ML-r²SCAN predicts that Co₂SiZn in P4/mmm has a bulk modulus of 208 GPa.
ML-r²SCAN predicts that a CoNi₄Zr(111) slab in F4̄3m has a work function of 4.59 eV.
ML-r²SCAN gives Ni15Zn4In in P42/mnm a formation energy of -0.09 eV per atom.
ML-r²SCAN+rVV10 with HSE06 band edges predicts that the MgWO₄ (010) (wolframite structure)–Au (111) interface has an electron barrier of 1.75 eV.
an ML model of a learned potential gives a-SiYOxNy (Si:Y = 63:37, O:N = 68:32) a density of 3.72 g/cm³.
an ML model of a learned potential gives a-SiTaAlOxNy (Si:Ta:Al = 64:26:10, O:N = 76:24) a density of 3.94 g/cm³.
ML-r²SCAN+rVV10 with HSE06 band edges predicts that C2/m Zn2V2O7(110) on I-42d CuGaS2(101), fit 2 has a valence offset (film less substrate) of -2.51 eV.
ML-r²SCAN gives an AgGeNb(101) slab in Pnma a surface energy of 1.29 J/m².
ML-r²SCAN+rVV10 gives amorphous Si96Ti4 oxide (remark: a learned potential made the glass) a formation energy of -2.99 eV/atom.
ML-r²SCAN with hybrid band edges predicts that amorphous Sc0.6Al0.4O1.5 on 3C-SiC (remark: a learned potential made the glass; this method failed a lab check) has an electron barrier of 2.71 eV.
ML-r²SCANh predicts that As₄Ca₃Ga₂ in C2/c has a static dielectric constant of 18.8.
ML-r²SCAN gives a gamma-Ni(100) slab a work function of 4.84 eV.